Surrogate-model predictions

We ran ML-estimated HSE06 on N on O's site next to Te on O's site in beta-Ga2O3 (remark: shallow levels aren't counted) and found that its +4/+3 level, VBM-referenced is 0.54 eV.